CrV3S6 (P6_322), neutral S monovacancy, S-rich conditions | ML-r²SCAN | change in net magnetic moment 0.8 Bohr magnetons
Sc2InN3 (C2/c), neutral N monovacancy, N-rich conditions | ML-r²SCAN | change in net magnetic moment 0.5 Bohr magnetons
MnS3 (P21/m), neutral S vacancy, S-rich | ML-r2SCAN+rVV10 | change in net magnetic moment 0.1 Bohr magnetons
Ti6Mn3RhN3O (P3m1), neutral Mn monovacancy, Mn-rich conditions | ML-r²SCAN | change in net magnetic moment 2.8 Bohr magnetons